crystal & symmetry & functional & remark & result \\
\hline
Fm-3m Pd(111) on Fd-3m ZnGa2O4(111) & - & ML-r2SCAN+rVV10 with HSE06 band edges & this method failed a lab check & electron barrier 1.91 eV \\
Sb(0001) on TiO2-ended BaTiO3(001) (cubic perovskite structure) & - & ML-r2SCAN+rVV10 with HSE06 band edges & - & electron barrier 0.55 eV \\
orthorhombic LiCrHfS4 & Imma, #74 & ML-HSE06 & - & predicted band gap 2.10 eV \\
HfO2–crystalline Ir3Ru interface, with 7 O/nm² at the interface & - & ML-r²SCAN & a learned potential made the glass & unrelaxed work of separation 1.63 J/m² \\